Formula	Space group	Theory	Remark	Estimated band-gap energy [eV]
SrYHO2	P4/mmm	ML-HSE06	-	4.00
PrB3O6	C2/c	ML-HSE06	4f levels left out	7.43
Tl2NpTa3O12	R-3m	ML-DD-RSH-CAM with spin-orbit coupling	-	3.10
P5SO9	P-1	ML-G0W0 with spin-orbit coupling	-	6.65
Sc2Cr2SiAg4Te13	Pm	ML-HSE06	-	0.00
Mg8Al8O23	P1	ML-HSE06	-	5.18
Ca4TiNi3SnO10	P212121	ML-HSE06	-	2.42
Li2Te	I4/mmm	ML-HSE06	-	2.88